ML estimates for materials that may not exist (not calculations)

[ML-r²SCAN] La2NiN2 in I4/mmm: D(E_F) = 0.175 per eV per atom